# Machine-learning estimates for real and hypothetical materials

- Y₂Co₂SnC (Immm): ML-r²SCAN enthalpy of formation -0.40 eV atom⁻¹
- LiZr₂(PO₄)₃ (P1): ML-r²SCAN enthalpy of formation -2.94 eV atom⁻¹
- HfZrP2 (Cm): ML-r²SCAN enthalpy of formation -1.45 eV atom⁻¹
- SiF₃ (P4₂/mcm): ML-HSE06+D3 enthalpy of formation -3.09 eV atom⁻¹
- O₁₅H₁₁MnN₁₂ (I2₁2₁2₁): ML-r2SCAN+rVV10 enthalpy of formation -0.43 eV atom⁻¹
- Sn₅Al₂Te₂ (Cmce): ML-r²SCAN enthalpy of formation -0.08 eV atom⁻¹
- Co2ZnGa (Fm-3m): ML-r²SCAN enthalpy of formation -0.06 eV atom⁻¹
- CaLiF₆ (P-1): ML-r²SCAN enthalpy of formation -2.36 eV atom⁻¹